Estimates, from a fitted model

ML-estimated formation enthalpy [eV/atom]:
InCsBr$_{4}$: -1.44
CrCoC$_{2}$: -0.02
Y0.18Ti0.82Al: -0.44
KBrO$_{2}$F$_{2}$: -1.14
TlAg$_{2}$Te$_{2}$: -0.16
SrSb$_{3}$: -0.55
N$_{13}$Ge$_{4}$: 0.40
ZnSc$_{3}$Na$_{3}$Cs$_{6}$Cl$_{20}$: -2.34
TaSi: -0.51
CdLi: -0.28
Sb$_{2}$TeO$_{6}$: -1.39
ReKSO$_{3}$: -1.61
CrIr$_{2}$P: -0.47
ZnH$_{2}$Cl$_{2}$O: -1.26
Bi$_{2}$SeS$_{5}$: -0.27
OsAs3: -0.33
YbAlNi4: -0.49
P$\bar{4}$3m Au$_{9}$Al$_{4}$: -0.35
CeCoHg5: -0.23
TiSi$_{2}$O$_{6}$: -3.16
Pm-3m Sr2ScCoS5: -1.78
Sr$_{14}$Si$_{19}$: -0.46
Mn$_{3}$Al$_{2}$O$_{12}$K$_{12}$: -2.01
FeO6STe: -1.43